ML-r2SCAN+rVV10 predicts that Cs2Mg4Sc2Te3S5 (Cm) has a minimum lattice thermal conductivity of 0.50 W/(m K).
ML-r2SCAN meta-GGA gives Zr3La6Ga2 (Im-3m) (remark: probably metallic, and in good metals electrons carry most of the heat) a minimum lattice thermal conductivity of 0.42 W/(m K).
ML-r2SCAN meta-GGA gives SrGaH5 (Pbcm) a minimum lattice thermal conductivity of 1.0 W/(m K).
ML-r2SCAN meta-GGA predicts that Ra3ScRu2Bi9 (P63/mmc) (remark: probably metallic, and in good metals electrons carry most of the heat) has a minimum lattice thermal conductivity of 0.31 W/(m K).
ML-r2SCAN meta-GGA predicts that In2MoZn (P4/mmm) (remark: probably metallic, and in good metals electrons carry most of the heat) has a minimum lattice thermal conductivity of 0.77 W/(m K).
ML-r2SCAN meta-GGA predicts that Y2Ni3AuGe4 (P2) (remark: probably metallic, and in good metals electrons carry most of the heat) has a minimum lattice thermal conductivity of 0.82 W/(m K).
ML-r2SCAN+rVV10 predicts that CuV4S8 (Pm) (remark: probably metallic, and in good metals electrons carry most of the heat) has a minimum lattice thermal conductivity of 1.0 W/(m K).
ML-r2SCAN meta-GGA gives MgAl2Pd2Rh (Pmn21) (remark: probably metallic, and in good metals electrons carry most of the heat) a minimum lattice thermal conductivity of 1.0 W/(m K).
ML-r2SCAN meta-GGA predicts that Y12MgMnFe9 (P1) (remark: probably metallic, and in good metals electrons carry most of the heat) has a minimum lattice thermal conductivity of 0.59 W/(m K).
ML-r2SCAN meta-GGA gives CaSi2Zn9 (R-3m) (remark: probably metallic, and in good metals electrons carry most of the heat) a minimum lattice thermal conductivity of 0.9 W/(m K).
ML-r2SCAN meta-GGA gives Zr8AgGe7Pt8 (P-1) (remark: probably metallic, and in good metals electrons carry most of the heat) a minimum lattice thermal conductivity of 0.80 W/(m K).
ML-r2SCAN meta-GGA gives Ce2Cu6Ge3 (P-62m) (remark: probably metallic, and in good metals electrons carry most of the heat) a minimum lattice thermal conductivity of 0.76 W/(m K).